Sc-Zr-Ni compound ScZr2Ni (Cmcm), (010) slab; an ML model of the study of adsorption in HSE06+D4 (starting from r2SCAN's structures); adsorption energy E_ads of HCOO calculated using HSE06 with the D4 dispersion correction -3.88 eV
Y-Ag-In compound YAgIn (P-62m), (11-21) slab; ML-RPBE; DFT (RPBE) adsorption energy for H* -0.64 eV
La6Ge6OsRu (I4), (130) slab; ML-BEEF-vdW, on RPBE's structures; E_ads(O) from BEEF-vdW -2.02 eV
lanthanum aluminum antimonide (La2AlSb) (Cmcm), (010) slab; ML-r²SCAN; E_ads(F) from r2SCAN -2.38 eV
indium phosphide (InP) (P4/nmm), (001) slab; ML-RPBE; ΔE_ads(NH2) at the RPBE level 0.48 eV
Cs6Nd3B2Rh (Cmcm), (131) surface; ML-RPBE; DFT (RPBE) adsorption energy for Cl* -2.51 eV
RhSi3P3 (P21), (001) surface; an ML model of the study of adsorption in HSE06 (starting from r2SCAN's structures); ΔE_H* (HSE06) -0.57 eV
Ti-Ga compound TiGa3 (I4/mmm), (100) slab; ML-RPBE; DFT (RPBE) adsorption energy for H* -0.09 eV